ML-DFT (r2SCAN) gives BaNiAlSi<sub>2</sub> (P4/nmm) a shear modulus of 49 GPa. ML-r²SCAN+rVV10 gives RbKSi6As6 (Pm) a shear modulus of 17.8 GPa. ML-DFT (r2SCAN) gives Cu<sub>24</sub>Al<sub>7</sub>Sb (Imm2) a shear modulus of 55 GPa. ML-r²SCAN+rVV10 predicts that Sc<sub>2</sub>Al<sub>3</sub>GaTcW<sub>2</sub> (P-3m1) has a shear modulus of 74 GPa. ML-DFT (r2SCAN) predicts that LiY2C3 (Pnma) has a shear modulus of 60 GPa. ML-r²SCAN+rVV10 predicts that Au<sub>6</sub>PdGe (P4/mmm) has a shear modulus of 17.4 GPa. ML-DFT (r2SCAN) gives YIr<sub>2</sub>O<sub>4</sub> (Cmcm) a shear modulus of 75 GPa. ML-DFT (r2SCAN) predicts that Ca<sub>46</sub>Nb<sub>16</sub>BiSb (R-3m) has a shear modulus of 14.3 GPa.